Estimates from a network trained on simulations

formula; symmetry; functional; estimated least direct gap [eV]
CsKPbF6; P312; ML-r2SCAN; 4.6